Calculated results with some random noise added

We ran approximate HSE06 on the N_i-N_i pair in monoclinic HfO2 (remark: N_i can rearrange into a lower defect) and found that its pair binding energy (N_i(+1) + N_i(+1) → N_i–N_i(+2)) is 2.23 eV.